Values estimated by a neural network for known or invented materials (not calculations)

LaYPdAg [F-43m, no. 216]
functional: ML-DFT (r2SCAN)
elastic constant (C33): 102 GPa